Estimated by a model fitted to DFT

At the ML-estimated r2SCAN+rVV10 level, R-3m RbSmO2(0001) on R-3m KLuS2(0001) shows an ideal work of separation of 0.7 J/m².

According to ML-estimated r2SCAN+rVV10, Pnma GeS(100) on a Fm-3m Rb2O(110) substrate has an ideal work of separation of 0.79 J/m².

At the ML-estimated r2SCAN+rVV10 level, P4132 Mo3Al2C(100) on a Fm-3m Au(110) substrate shows an ideal work of separation of 3.11 J/m².

According to ML-estimated r2SCAN+rVV10, P4/mmm NbRu(101) on P4/mmm TiAlN2(110) [rock salt (100)] has an ideal work of separation of 3.15 J/m².